ML estimates (not first-principles results):

Formula & Symmetry & Functional & Mean electron effective mass [electron masses] \\
\hline
SnCaF4 & P4/nmm & ML-r2SCAN & 0.64 \\
SnSrRb2O4 & I-4 & ML-r2SCAN & 0.46 \\
ordered Rb0.4Na0.6Br & C2/m & ML-r2SCAN+rVV10 & 0.36 \\
Ca2LaTaO6 & Pc & ML-r2SCAN & 2.12 \\
WRhBiO6 & P3 & ML-r2SCAN & 1.32 \\
Lu2ZrSb2RuO12 & P42nm & ML-r2SCAN & 8.6 \\
Al(NH3)2Cl3 & C2/m & ML-r2SCAN+rVV10 & 0.46 \\
Li2TiIBr5 & I4mm & ML-r2SCAN+rVV10 & 2.73 \\
Mg2Al2O5 & P-3m1 & ML-r2SCAN & 0.40 \\
IrMgCsBr6 & Imma & ML-r2SCAN+U & 1.19 \\
C11H16O6 & P21 & ML-r2SCAN+rVV10 & 8.5 \\
PtRaTeO6 & P312 & ML-r2SCAN & 1.65 \\